Crystal	Method	Remark	Work of separation [J/m²]
cubic LaRh₂(111)/cubic AlP(100) interface	ML-r²SCAN+rVV10	this method failed a lab check	2.9
cubic Li₂S(110)/orthorhombic Cu₃Ge(001) interface	ML-r²SCAN+rVV10	this method failed a lab check	0.9
face-centered cubic Au(111)/rhombohedral MgTiO₃(0001) interface	ML-r²SCAN+rVV10	this method failed a lab check	0.8
cubic RbCl(100)/cubic SiC₂N₄(100) interface	ML-r²SCAN+rVV10	this method failed a lab check	0.5
A15 W(111)/cubic YH₂(111) interface	ML-r²SCAN+rVV10	this method failed a lab check	2.8
monoclinic ZrSe₃(001)/hexagonal InN(101̄0) interface	ML-r²SCAN+rVV10	this method failed a lab check	0.5
Fm-3m Pt(100) on Ibam SiSe2(010)	ML-r²SCAN+rVV10	this method failed a lab check	1.4
cubic Co₂MnGa(100)/cubic GaAs(100) interface, lattice match 2	ML-r²SCAN+rVV10	this method failed a lab check	3.2
I4/mmm In(101) on R-3 ScCl3(0001)	ML-r²SCAN+rVV10	this method failed a lab check	0.2
cubic BaZrO₃(100)/cubic ZnTe(100) interface, lattice match 2	ML-r²SCAN+rVV10	this method failed a lab check	0.9
rhombohedral Bi(011̄5)/monoclinic Ba₂Bi₂O₅(101̄) interface	ML-r²SCAN+rVV10	this method failed a lab check	0.4
tetragonal XeIF₇(110)/orthorhombic ScAlN₂(010) [wurtzite (10-10)] interface	ML-r²SCAN+rVV10	this method failed a lab check	2.3